Values estimated by a neural network (not calculations)

trigonal Ac3P2Ru (P-3m1) by ML-r2SCAN+rVV10 => least unscreened plasma energy over polarisations 1.78 eV
tetragonal MnCoZn2 intermetallic (I4/mmm) by ML-DFT (r2SCAN) => least unscreened plasma energy over polarisations 5.46 eV
orthorhombic Sc4AgV3 intermetallic (Pmmm) by ML-DFT (r2SCAN) => least unscreened plasma energy over polarisations 1.84 eV
monoclinic Ba2Sn2In3 intermetallic (C2/m) by ML-DFT (r2SCAN) => least unscreened plasma energy over polarisations 2.34 eV